Properties predicted by machine learning for possibly hypothetical materials (not first-principles results).

Fe(110) on a TaN-terminated Ta₂N(1̄21̄1) substrate
functional: ML-r²SCAN+rVV10
spacing: 2.09 Å

Na(110) on Nb2C(01−11) (anti-CdI2 structure)
functional: ML-r²SCAN+rVV10
spacing: 2.60 Å

W(110) on SnO2(110) (rutile structure)
functional: ML-r²SCAN+rVV10
spacing: 1.47 Å

Li(110) on a C49-type TiSi₂(111) substrate
functional: ML-r²SCAN+rVV10
spacing: 1.58 Å

Pt(111) on a CeO₂(111) substrate
functional: ML-r²SCAN+rVV10
spacing: 2.04 Å

Pt(111) on a Zr-terminated Zr₂SnC(0001) substrate
functional: ML-r²SCAN+rVV10
spacing: 2.28 Å

Ag(111) on MgGa2O4(001) (spinel structure)
functional: ML-r²SCAN+rVV10
spacing: 2.62 Å

Cu(001) on an anatase-type TiO₂(101) substrate
functional: ML-r²SCAN+rVV10
spacing: 1.79 Å

TiAl(101) on a CaF₂(110) substrate
functional: ML-r²SCAN+rVV10
spacing: 2.21 Å

Cu₃Au(111) on a baddeleyite-type ZrO₂(001) substrate
functional: ML-r²SCAN+rVV10
spacing: 1.83 Å

AgMg(110) on Ti-ended Ti2AlC(0001) (211 MAX structure)
functional: ML-r²SCAN+rVV10
spacing: 2.48 Å

Sn(100) on a LaInO₃(100) substrate
functional: ML-r²SCAN+rVV10
spacing: 2.06 Å

Ni(001) on a Hf-terminated HfB₂(0001) substrate
functional: ML-r²SCAN+rVV10
spacing: 2.16 Å

Na(110) on a ZnO(101̄0) substrate
functional: ML-r²SCAN+rVV10
spacing: 1.83 Å

K(110) on ZrC(110) (rock salt structure)
functional: ML-r²SCAN+rVV10
spacing: 2.42 Å

Ni(111) on Mg-ended KMgF3(001) (cubic perovskite structure)
functional: ML-r²SCAN+rVV10
spacing: 2.42 Å

Pt(111) on a Sc-terminated ScB₂(0001) substrate
functional: ML-r²SCAN+rVV10
spacing: 2.24 Å

Bi(0001) on a La₂SiO₅(100) substrate
functional: ML-r²SCAN+rVV10
spacing: 2.82 Å

Ni(001) on a TaC(001) substrate
functional: ML-r²SCAN+rVV10
spacing: 1.90 Å

Co(0001) on a Zr-terminated Zr₂SnC(0001) substrate
functional: ML-r²SCAN+rVV10
spacing: 2.38 Å

Bi(0001) on a NaCl(110) substrate
functional: ML-r²SCAN+rVV10
spacing: 3.16 Å

Ni(111) on a TiSi-terminated Ti₅Si₃(0001) substrate
functional: ML-r²SCAN+rVV10
spacing: 1.71 Å

Zn(0001) on a B-terminated TaB₂(0001) substrate
functional: ML-r²SCAN+rVV10
spacing: 2.26 Å

Ru(0001) on a B-terminated AlB₂(0001) substrate
functional: ML-r²SCAN+rVV10
spacing: 1.88 Å

Pb(001) on VC(110) (rock salt structure)
functional: ML-r²SCAN+rVV10
spacing: 2.13 Å

TiN(001) on a Li₃PO₄(110) substrate
functional: ML-r²SCAN+rVV10
spacing: 2.17 Å

Sr(001) on a MoO₂(100) substrate
functional: ML-r²SCAN+rVV10
spacing: 1.42 Å

Ir(001) on O-ended PtCoO2(0001) (delafossite structure)
functional: ML-r²SCAN+rVV10
spacing: 1.94 Å

In(101) on a LaGaO₃(120) substrate
functional: ML-r²SCAN+rVV10
spacing: 2.05 Å

Cd(0001) on a HfC(001) substrate
functional: ML-r²SCAN+rVV10
spacing: 2.74 Å

Cd(0001) on a N-terminated ε-TaN-type TaN(112̄1) substrate
functional: ML-r²SCAN+rVV10
spacing: 1.95 Å

Cr(110) on a Zr-terminated ZrB₂(0001) substrate
functional: ML-r²SCAN+rVV10
spacing: 2.57 Å